Formula	Symmetry	Case	Method	Remark	Result
Pa11Mg2	P6_3/mmc	-	ML-r²SCAN	-	bulk modulus 87 GPa
Ta3Dy2Ge4	P2_1/c	-	ML-r²SCAN	-	shear modulus 95 GPa
Fm-3m YH2(111) on R-3m GeSb2Te4(0001)	-	-	ML-r2SCAN+rVV10	this method failed a lab check	work of separation 0.88 J/m²
(102)-oriented Mg3Ca5 surface	P4/mmm	-	ML-r2SCAN+D4	-	work function 3.05 eV
Pb3Bi3Fe2In4Na3S17	P-1	temperature: 300	ML-r2SCAN+rVV10	-	mean lattice thermal conductivity with one isotope of each element at 300 K by the Boltzmann equation in r2SCAN 0.73 W/(m K)
Er/α-Ga2O3(0001) interface	-	-	ML-r²SCAN	-	interface energy -7.07 J/m²
In0.1875Al0.6875Ga0.125N/Ga0.25Al0.75N, coherently strained to (0001)-oriented ZnO	-	-	ML-HSE06 + SOC	this method failed a lab check	hole barrier from the first layer into the second 0.05 eV
MgCdSi2P4	I-4	Ho on Mg's site	ML-r2SCAN with HSE06 band edges	further charges may be stable; 4f levels left out	transition level above valence band (0/-1) 2.24 eV
YTmO2BrCl	P3m1	-	ML-r²SCAN	4f levels left out	predicted band gap 4.41 eV
HfTi/amorphous ZrO2	-	-	ML-r²SCAN	a learned potential made the glass; this method failed a lab check	effective work function 3.73 eV
Al(111)/V2O5(001) (shcherbinaite type) interface	-	-	ML-r2SCAN+rVV10	this method failed a lab check	work of separation 2.01 J/m²
TaTi7N8	Fm-3m	-	ML-r²SCAN	without LO-TO splitting	highest zone-center phonon 624 cm-1
Zr3SiO8	I-42m	-	ML-HSE06	-	static dielectric constant 21.1
ScCd3Cs2F12	R-3m	-	ML-r²SCAN	-	formation energy -2.87 eV/atom
amorphous Si55Ta37Al8 oxynitride with 22% N	-	-	ML-r²SCAN	a learned potential made the glass	predicted gap with tail states 2.68 eV
amorphous Dy2O3–Ge interface	-	-	ML-r2SCAN with hybrid band edges	a learned potential made the glass; this method failed a lab check; 4f levels left out	electron barrier 2.37 eV
AgTbSrTe3	Cmcm	-	ML-r2SCAN+rVV10	without LO-TO splitting	highest zone-center phonon 150 cm-1
K2Cu2VTe4	C222	(131) surface	ML-r2SCAN+rVV10	-	surface energy 0.39 J/m2
RaNa2Be6Tl2S9	C2/m	-	ML-r2SCAN+rVV10	-	formation energy -1.23 eV/atom
(01-12)-oriented Na2CaC2O6 surface	R-3	-	ML-r²SCAN	-	surface energy 0.53 J/m2
NaTa0.25Nb0.75O3/Ba0.5Pb0.5TiO3 on SrSnO3(001)	-	-	an ML model of a dielectric-dependent hybrid + SOC	this method failed a lab check	electron barrier from the first layer into the second 0.05 eV
SrSn0.5Zr0.5O3/SrSnO3, coherently strained to (001)-oriented PbSnO3	-	-	an ML model of a dielectric-dependent hybrid + SOC	this method failed a lab check	electron barrier from the first layer into the second -2.57 eV
Ag2GeTe2S	Cmc2_1	substitutional strontium impurity at the silver site (Sr_Ag)	ML-r2SCAN+rVV10 with HSE06 band edges	further charges may be stable	transition level above valence band (+1/0) 0.60 eV
C2/m CoGe(100) on P42/ncm AuI(001), fit 2	-	-	ML-r2SCAN+rVV10 with HSE06 band edges	this method failed a lab check	electron barrier 1.43 eV